Surrogate-model predictions

{"compound": "gallium(III) nitride", "system": "defect pair of Mn incorporated on the Ga sublattice and S incorporated on the N sublattice", "method": "estimated HSE06", "binding energy of the complex (Mn_Ga⁰ + S_N¹⁺ -> (Mn_Ga-S_N)¹⁺, energy released on pairing) [eV]": 0.48}
{"compound": "alpha-aluminium oxide", "system": "defect pair of Si incorporated on the Al sublattice and interstitial Mn", "method": "ML-estimated HSE06", "remark": "shallow levels aren't counted", "E(4+/3+) - E_VBM [eV]": 1.33}